Machine-learning estimates for possibly hypothetical materials (not calculations).

1. FeGeO₄ in P-1, triclinic: ML-DFT-r2SCAN phonon contribution to the Helmholtz free energy (T = 298 K) 56 meV per atom
2. C₁₂H₇I₂N in P2₁, monoclinic: ML-r2SCAN+rVV10 shifted to the HSE06 gap η_max of an ideal 0.5 μm thick solar cell (direct transitions only) 2.2 %
3. C₁₂As₁₀Li₂N₄O₁₀ in P2₁/m, monoclinic: ML-r2SCAN+rVV10 elastic constant C66 10.6 GPa
4. TiMg2Pt in Cmcm: ML-DFT-r2SCAN vF,rms 3.38 ×10⁵ m/s
5. film of Ru(0001) [P6₃/mmc] on ScAl₃N₄(010) [Cm] [wurtzite (11-20)]: ML-r2SCAN+rVV10 interface dipole barrier 1.68 eV
6. C₁₄H₉Cl₂NZn in P2₁, monoclinic: ML-r2SCAN+rVV10 energy separation ΔE to the next valence band 0.002 eV
7. U3HfGe5 in P63/mcm: ML-DFT-r2SCAN charge-current spin polarization Pj -57 %
8. ordered BaTa₀.₅Nb₀.₅O₃ in Fm-3m, cubic: ML-DFT-r2SCAN vF,rms 6.09 ×10⁵ m/s
9. Ba4Ta6O19 in I23: ML-DFT-r2SCAN longitudinal e_max 0.69 C/m²
10. CoPdYSb₂ in P4/nmm, tetragonal: ML-DFT-r2SCAN Poisson's ratio 0.372
11. Sc4Ni9Sn2Rh15 in P4/mmm: ML-DFT-r2SCAN highest plasma frequency ωp in any direction 3.76 eV
12. Ba3Ir2Si4 in C2/m: ML-DFT-r2SCAN absorptive part ε2 of the interband dielectric function averaged from 800 to 2500 nm 20.7
13. FeGa₂₇SrAs₂₄N₅ in Pnnm, orthorhombic: ML-DFT-r2SCAN T_Debye 355 K
14. MgSrSi₂S₆ in I4/mcm, tetragonal: ML-r2SCAN+rVV10 cohesive energy of the solid 4.46 eV per atom
15. Ta₂Cu₂PtNiTi₂ in P-4m2, tetragonal: ML-DFT-r2SCAN R at λ = 450 nm 47.7 %
16. Au₃V₁₂Si in Pmmm, orthorhombic: ML-DFT-r2SCAN vF,rms 1.21 ×10⁵ m/s